Estimates from a network trained on simulations (not first-principles results)

ML-r2SCAN+rVV10 with HSE06 band edges run on Sr-terminated SrZrO3(010)/Cu(111) interface finished: electron barrier = 2.1 eV
ML-r2SCAN+rVV10 with HSE06 band edges run on WO3(010)/Y(0001) interface finished: electron barrier = 0.0 eV
ML-r2SCAN+rVV10 with HSE06 band edges run on Sr-terminated SrHfO3(010)/Al(111) interface finished: electron barrier = 1.4 eV
ML-r2SCAN+rVV10 with HSE06 band edges run on BaO-terminated BaZrO3(001)/Cd(0001) interface finished: electron barrier = 1.8 eV
ML-r2SCAN+rVV10 with HSE06 band edges run on ZnTiO3(10−14)/V(110) interface finished: electron barrier = 1.0 eV
ML-r2SCAN+rVV10 with HSE06 band edges run on Al3Sc(111) on InTaO4(010) (wolframite structure) finished: electron barrier = 1.2 eV
ML-r2SCAN+rVV10 with HSE06 band edges run on SrF2(111)/Cd(0001) interface finished: electron barrier = 3.2 eV
ML-r2SCAN+rVV10 with HSE06 band edges run on CuAlO2(01−12)/Sn(100) interface finished: electron barrier = 1.6 eV
ML-r2SCAN+rVV10 with HSE06 band edges run on InTaO4(−111)/Pd(111) interface finished: electron barrier = 2.5 eV
ML-r2SCAN+rVV10 with HSE06 band edges run on diamond-structured C(001)/Sn(100) interface finished: electron barrier = 4.4 eV
ML-r2SCAN+rVV10 with HSE06 band edges run on In(101) on GeO2(0001) (quartz structure) finished: electron barrier = 0.2 eV
ML-r2SCAN+rVV10 with HSE06 band edges run on TiAl(101) on Si3N4(10−10) (β-silicon nitride structure) finished: electron barrier = 3.1 eV